| Formula | Symmetry | Method | Estimated band gap [eV] |
|---|---|---|---|
| AgV3Br8 | R-3m, rhombohedral | ML-HSE06 hybrid DFT | 0.06 |